Estimates for ideal, clean interfaces

β-Co(111)/hexagonal CdS(10-10) interface
functional: surrogate r2SCAN+rVV10
remark: this method failed a lab check: work of separation
interface separation energy: 1.5 J/m²

ZrRh3(111)/Al2TiO5(010) interface
functional: surrogate r2SCAN+rVV10
remark: this method failed a lab check: work of separation
interface separation energy: 1.5 J/m²

Fm-3m VN(100) on Cmcm TiSi2(010)
functional: surrogate r2SCAN+rVV10
interface separation energy: 2.3 J/m²

Y2C(10-14)/PrMg2(110) interface
functional: surrogate r2SCAN+rVV10
interface separation energy: 1.6 J/m²